compound & space group & theory & remark & result \\
\hline
amorphous Ge0.57Te0.43 & - & an ML model of a learned potential & - & mass density ρ_m 5.29 g/cc \\
Zn on AlGaN2(0001) & - & ML-r²SCAN with HSE06 band edges & this method failed a lab check & electron injection barrier 1.70 eV \\
Cd3Ga3TeAs3S2 & R3m & ML-HSE & - & ΔE_f -0.54 eV/atom \\
amorphous Co57Fe23Sc16B4 & - & ML-r²SCAN & a learned potential made the glass; the modulus is about 15% above a fully relaxed glass's & E-modulus 123 GPa \\